Surrogate-model predictions

rhombohedral LiPb(10-11) deposited on orthorhombic YSi(111)
functional: ML-predicted r2SCAN+rVV10
W_sep: 1.33 J/m2

trigonal Ag2F(10-10) deposited on 1T-PdTe2(0001)
functional: ML-predicted r2SCAN+rVV10
W_sep: 0.89 J/m2

Pmmn Ag3Sn(021) on I4/m Hf5Te4(110)
functional: ML-predicted r2SCAN+rVV10
W_sep: 1.12 J/m2

orthorhombic Cu3Ge(001) deposited on hexagonal WC(10-11)
functional: ML-predicted r2SCAN+rVV10
W_sep: 3.39 J/m2

trigonal PtSe2(0001) deposited on cubic RbBr(100)
functional: ML-predicted r2SCAN+rVV10
remark: this method failed a lab check: work of separation
W_sep: 0.25 J/m2

La(111) on MgSiN2(100) (β-NaFeO2 structure)
functional: ML-predicted r2SCAN+rVV10
remark: this method failed its lab check
W_sep: 2.25 J/m2

CsCl-type TmTl(100) deposited on hexagonal NiSb(10-10)
functional: ML-predicted r2SCAN+rVV10
W_sep: 2.55 J/m2

hexagonal C(0001) deposited on monoclinic CaGa4O7(20-1)
functional: ML-predicted r2SCAN+rVV10
remark: this method failed a lab check: work of separation
W_sep: 0.26 J/m2

tetragonal Fe2B(001) deposited on β-WP2(010)
functional: ML-predicted r2SCAN+rVV10
W_sep: 2.88 J/m2

tetragonal YB4(001) deposited on bcc Mo(100)
functional: ML-predicted r2SCAN+rVV10
W_sep: 5.39 J/m2

Tl(0001)/KMgF3(110) stack
functional: ML-predicted r2SCAN+rVV10
remark: this method failed a lab check: a work of adhesion's change between two substrates
W_sep: 0.35 J/m2

fcc Cu(110) deposited on cubic LaSe(100)
functional: ML-predicted r2SCAN+rVV10
W_sep: 1.65 J/m2

Im-3m V(110) on I-42d CuGaTe2(110)
functional: ML-predicted r2SCAN+rVV10
remark: this method failed a lab check: work of separation
W_sep: 2.51 J/m2

hexagonal Ru2B3(10-10) deposited on marcasite-type CuSe2(010)
functional: ML-predicted r2SCAN+rVV10
W_sep: 1.84 J/m2

AlB2-type ThNi2(10-10) deposited on cubic RuAl(100)
functional: ML-predicted r2SCAN+rVV10
W_sep: 5.19 J/m2

hexagonal Hf(10-11) deposited on cubic SrPd2(110)
functional: ML-predicted r2SCAN+rVV10
W_sep: 3.5 J/m2

rhombohedral Y2C(0001) deposited on rhombohedral RbIO3(11-20)
functional: ML-predicted r2SCAN+rVV10
remark: this method failed a lab check: work of separation
W_sep: 6.07 J/m2

Pmc21 AlGaN2(010) [wurtzite (10-10)] on R-3c Fe2O3(10-11)
functional: ML-predicted r2SCAN+rVV10
W_sep: 1.76 J/m2

Y(0001)/ThO2(110) stack
functional: ML-predicted r2SCAN+rVV10
remark: this method failed a lab check: a work of adhesion's change between two substrates
W_sep: 1.61 J/m2

triclinic HfZrO4(001) [baddeleyite (001)] deposited on hexagonal LaSeF(0001)
functional: ML-predicted r2SCAN+rVV10
W_sep: 1.41 J/m2

fcc Ni(110) deposited on rhombohedral BaTiF6(10-10)
functional: ML-predicted r2SCAN+rVV10
remark: this method failed a lab check: work of separation
W_sep: 0.59 J/m2

cubic TmMg(100) deposited on hexagonal ScB2(11-20)
functional: ML-predicted r2SCAN+rVV10
W_sep: 3.22 J/m2

rhombohedral PdCoO2(01-15) deposited on tetragonal TaO2(110)
functional: ML-predicted r2SCAN+rVV10
W_sep: 2.57 J/m2

P63mc BeO(10-10) on I-42d ZnSnP2(101)
functional: ML-predicted r2SCAN+rVV10
W_sep: 0.41 J/m2

NiAs-type RhTe(10-10) deposited on tetragonal CuGaSe2(101)
functional: ML-predicted r2SCAN+rVV10
remark: this method failed a lab check: work of separation
W_sep: 0.43 J/m2

cubic CoSi2(111) deposited on orthorhombic Co2Si(001)
functional: ML-predicted r2SCAN+rVV10
W_sep: 3.47 J/m2

tetragonal SrTiN2(001) deposited on cubic IrP3(100)
functional: ML-predicted r2SCAN+rVV10
W_sep: 1.46 J/m2

P4/mmm MnPt(110) on P21/c Bi2O3(010)
functional: ML-predicted r2SCAN+rVV10
remark: this method failed a lab check: work of separation
W_sep: 1.26 J/m2

I4/mcm Ta2Si(101) on Pm-3m MgAu(111)
functional: ML-predicted r2SCAN+rVV10
W_sep: 2.74 J/m2

trigonal SnS2(0001) deposited on hexagonal GaN(0001)B
functional: ML-predicted r2SCAN+rVV10
W_sep: 0.64 J/m2

C15 NdPt2(100) deposited on cubic PbTiO3(100)
functional: ML-predicted r2SCAN+rVV10
remark: this method failed a lab check: work of separation
W_sep: 2.8 J/m2

rock-salt HoAs(100) deposited on hexagonal Hf3Al3C5(0001)
functional: ML-predicted r2SCAN+rVV10
W_sep: 1.81 J/m2